Rough figures, taken from calculations and perturbed at random

| Formula | Symmetry | Case | Method | Remark | Result |
|---|---|---|---|---|---|
| 4H-SiC | P63mc | complex of a single O atom replacing C and a single Mg atom replacing Si at nearest-neighbour separation | approximate HSE06 | - | binding energy (positive if they attract) (Mg_Si(-2) + O_C(+2) → Mg_Si–O_C(0)) 3.83 eV |
| monoclinic HfO2 | - | Nb_Hf substitutional defect paired with the La-on-Hf substitution at nearest-neighbour distance | approximate HSE06 | - | neutral complex dissociation energy 3.54 eV |
| α-Al2O3 | - | Ge on Al's site next to a vacancy of O | approximate HSE06 | Ge_Al–v_O can rearrange into a lower defect | binding energy for Ge_Al(-1) + v_O(0) → Ge_Al–v_O(-1) 1.9 eV |